LaInW2O8 in I-4, (110) surface by ML-r2SCAN => VBM depth below vacuum 5.61 eV
(10-1) Ca₃MgGe₂O₈ surface in #14 by ML-r2SCAN => VBM depth below vacuum 6.25 eV
BeMoO4 in P3121, (10-10) surface by ML-r2SCAN => VBM depth below vacuum 8.79 eV
(100) GdInTe₃ surface in #36 by ML-r²SCAN+rVV10 => VBM depth below vacuum 5.59 eV
(02-21) Rb₂NaPt₃MoTe₆ surface in #166 by ML-r²SCAN+rVV10 => VBM depth below vacuum 4.05 eV
(010) InScS₃ surface in #36 by ML-r²SCAN+rVV10 => VBM depth below vacuum 6.79 eV
Pt(NO₃)₂ (platinum dinitrate) in #88, (001) slab by ML-r²SCAN+U => VBM depth below vacuum 6.94 eV
(100) TiPdPbO₄ surface in #51 by ML-r2SCAN => VBM depth below vacuum 4.23 eV